{"compound": "orthorhombic BaSbVO6", "space_group": "No. 26", "system": "(110)-oriented surface", "method": "ML-r2SCAN+rVV10", "ionization energy [eV]": 6.56}
{"compound": "Cd2Zn2Ta2O9", "space_group": "R-3m", "system": "(11-20) surface", "method": "ML-r2SCAN+rVV10", "ionization energy [eV]": 6.66}
{"compound": "orthorhombic BaBr2", "space_group": "No. 61", "system": "(211)-oriented surface", "method": "ML-r2SCAN", "ionization energy [eV]": 6.67}
{"compound": "cubic K4Rb2Na3Rh3F18", "space_group": "No. 225", "system": "(100)-oriented surface", "method": "ML-r2SCAN", "ionization energy [eV]": 4.44}